Estimates, from a fitted model

Columns: ML-estimated melting point [kelvin]; ML-estimated bulk modulus [GPa]
Te3Ti2 (R-3, no. 148) = 1458, 49.7
I4Li2SeSr2 = 993, 22.8
Se6Ti2Zr = 1403, 39.3
B3MgMoO13Sm3 = 1600, 128
FSe = 324, 11.2
Li0.98K0.02SbO3 = 1558, 98
Rb3CeBr6 = 942, 14.2
Br5Sn2Tl = 559, 18.0